Surrogate-model predictions

surrogate r2SCAN+rVV10 gives P63/mmc Lu(0001) on P63/mmc Hf(10-10) a separation work of 3.17 J m⁻².
surrogate r2SCAN+rVV10 gives fcc palladium(111) grown on cubic SrPd2(110) a separation work of 2.85 J m⁻².
surrogate r2SCAN+rVV10 gives Cmcm LaRh(010) on I4mm Pb2ZrTiO6(110) [perovskite (100)] (remark: this method failed a lab check: work of separation) a separation work of 2.58 J m⁻².
surrogate r2SCAN+rVV10 predicts that cubic niobium-germanium(111) grown on fcc copper(111) has a separation work of 3.25 J m⁻².